At the ML-HSE06 level, NaMg2As3O10 (P21/c) shows a predicted smallest direct gap of 5.24 eV.

According to ML-r2SCAN, Mg2InSbO6 (R3) has a maximum longitudinal piezoelectric strain constant of 2.4 pC/N.

According to ML-r2SCAN, CaK2ZrF8 (Pmmm) has a minimum lattice thermal conductivity of 1.04 W m-1 K-1.

According to ML-r2SCAN, Cr2RuN (P-6m2) has a Young modulus of 384 GPa.

According to ML-r2SCAN, Sr2Al4V9Zn6In (P-4m2) has a real part of the relative permittivity at 633 nm of 4.7.

At the ML-r2SCAN+rVV10 shifted to the HSE06 gap level, InCrS3 (Pnma) shows a refractive index along the c axis at 589 nm of 2.82.

At the ML-r2SCAN+rVV10 level, AlSbSe4 (I222) shows an electron effective mass along c of 0.60 m_0.

According to ML-r2SCAN+rVV10 shifted to the HSE06 gap, B16H19N2Sb (P-1) has a photon energy hν at the 1 per micron onset of direct absorption of 3.73 eV.